# Predictions of a model fitted to DFT for real and hypothetical materials

ML-HSE06 hybrid DFT predicts that Li2AgNbS4(100) [Pmn2_1] (from the bulk band edges) has an ionization potential (IP) of 6.68 eV. ML-r2SCAN with HSE06's shift gives glassy (Al2O3)0.42(Ta2O5)0.366(WO3)0.214 (remark: a learned potential made the glass; this method failed a lab check) an estimated Tauc gap of 4.44 eV. ML-r2SCAN meta-GGA predicts that Gd11Y5O24 [C2] (at 300 K) has an isotopically pure κph of 9.6 W/(m·K). ML-r2SCAN+rVV10 gives Ru2Zn3 [I4/mmm] a bulk modulus B0 of 175 GPa. ML-r2SCAN meta-GGA predicts that BaGeSi3O9 [P-6c2] (temperature: 300 K) has an isotopically pure κph of 4.5 W/(m·K). ML-r2SCAN+rVV10 gives Hf2GaSn(10-1) [P2/m] a surface energy γ of 1.48 J/m2. ML-PBE0 predicts that BaLu2O4 [Cmcm] has an electronic contribution to the dielectric constant of 3.81. ML-r2SCAN+rVV10 gives Ba3Ga2Sb4 [C2/c] an effective mass (holes) of 0.310 m₀. ML-r2SCAN meta-GGA gives the ErBi/Si(001) interface an interface energy of 0.85 J/m2. ML-r2SCAN+rVV10 predicts that Pb(111)/Bi2Te3 monolayer has an ideal work of separation (unrelaxed) of 0.43 J/m2. ML-r2SCAN+rVV10 with HSE06 band edges predicts that Pb(111) in contact with CdF2(110) has a ΦBn of 0.54 eV. ML-r2SCAN meta-GGA predicts that the La_Si + Si_La antisite pair in La5Si3 [P6_3/mcm] (charge: 0) has a site-exchange energy for two neighboring atoms of 3.26 eV.